compound & symmetry & functional & E$_{form}$ [eV/atom] \\
\hline
Sr3MgTa2O9 & P-3m1 & ML-r²SCAN & -3.3 \\